Surrogate-model predictions

Within ML-HSE06, B on Hf's site next to S on O's site in monoclinic HfO2 [P21/c] (remark: shallow levels aren't counted) is found to have a transition level above valence band (+1/-1) of 2.49 eV.